hexagonal Pb1 Rb1 Sb1 [P6₃mc, hexagonal]
functional: ML-r2SCAN+rVV10
compression modulus: 22.2 GPa

GaP₀.₀₆₂₅As₀.₉₃₇₅–AlAs heterointerface (substrate: GaAs(110))
functional: ML-HSE06 + SOC
remark: this method failed a lab check
band offset CBM(AlAs) − CBM(GaAs₀.₉₃₇₅P₀.₀₆₂₅): 0.06 eV

monoclinic O1 Sr2 Zr3 [C2/m, monoclinic], (101̄)-oriented surface
functional: ML-r²SCAN
work function: 2.67 eV

silicon magnesium oxynitride glass (Si₀.₈₆Mg₀.₁₄O₁.₄₄₇N₀.₂₇₆)
functional: ML-r²SCAN
remark: a learned potential made the glass
ε(0): 5.33

Ni2(OH)3Br [C2/m]
functional: ML-r2SCAN+U
formation energy: -1.09 eV atom⁻¹

C12H13Br2OAs [Cc]
functional: ML-r2SCAN+rVV10
m_h*: 9.4 m_e

Ag(001) bonded to MgSiN₂(100)
functional: ML-r2SCAN+rVV10
remark: this method failed a lab check
separation work: 1.32 J m⁻²

TiB(001) (Pnma)/CoAsS(010) (Pca2₁) stack
functional: ML-r2SCAN+rVV10 with HSE06 band edges
remark: this method failed a lab check
n-type Schottky barrier height: 0.68 eV

TiN(100) (Fm3̄m)/LaOF(001) (P4/nmm) stack
functional: ML-r2SCAN+rVV10 with HSE06 band edges
remark: this method failed a lab check
n-type Schottky barrier height: 2.24 eV

AlP(110) (F4̄3m)/Zn₂SnO₄(010) (Imma) [spinel (110)] junction
functional: ML-r2SCAN+rVV10 with HSE06 band edges
band offset VBM(AlP) − VBM(Zn₂SnO₄): 1.61 eV

trigonal Ba7 O88 Pb1 Ta32 [P312, trigonal], Cl at the O position
functional: ML-r2SCAN with HSE06 band edges
remark: further charges may be stable
(+1/0) donor level above the valence band: 3.84 eV

hexagonal Co [P6₃/mmc, hexagonal], Hf at infinite dilution
functional: ML-r²SCAN
heat of solution ΔH_sol from the pure element: -0.10 eV

CaNi4Sb2 [I4/mcm]
functional: ML-r²SCAN
predicted E_gap: 0.00 eV

monoclinic Ba3 Ge2 Mg4 O24 Sn6 Sr1 [C2/c, monoclinic], (111)-oriented surface, from the bulk band edges
functional: ML-r2SCAN+U
ionization potential (IP): 6.01 eV

monoclinic Cu2 Hg1 Se1 Si1 Te3 [Cm, monoclinic], interstitial H atom, defect formation energy minimized over growth conditions
functional: ML-r2SCAN+rVV10 with HSE06 band edges
remark: further charges may be stable
energy of defect formation with the Fermi level at the gap centre: 1.67 eV

orthorhombic Ge1 Nb2 O5 [Pmmm, orthorhombic]
functional: ML-r²SCAN
formation energy: -2.27 eV atom⁻¹

hexagonal K2 Se2 [P6̄2m, hexagonal], (112̄1)-oriented surface
functional: ML-r2SCAN+rVV10
E_surf: 0.37 J m⁻²

orthorhombic Ge3 Pd5 [Pbam, orthorhombic], interchange of one Ge atom and one Pd atom, charge: 0
functional: ML-r²SCAN
energy required to interchange two atoms on nearby lattice sites: 1.53 eV

Sr4Ir3O10 [P21/c], neutral Sr vacancy, Sr-rich
functional: ML-r²SCAN
formation energy: 6.13 eV

rhombohedral F6 K4 Mg1 [R3̄c, rhombohedral], neutral missing F atom, under fluorine-rich conditions
functional: ML-r²SCAN
formation energy: 6.66 eV

tetragonal Ba1 Cr1 Se2 [P4/nmm, tetragonal], (001)-oriented surface
functional: ML-r2SCAN+rVV10
E_surf: 0.50 J m⁻²

hexagonal O3 Ru1 Sr1 [P6₃/mmc, hexagonal], (202̄1)-oriented surface
functional: ML-RPBE
DFT (RPBE) adsorption energy for H*: -0.87 eV

a-SiO₂/a-HfO₂ heterostructure with a ternary oxide interlayer of 50 cation% Yb and 50 cation% Sc
functional: ML-r²SCAN
remark: a learned potential made the glass; this method failed a lab check; the HfO2 is largely crystalline
shift in threshold voltage: -0.185 V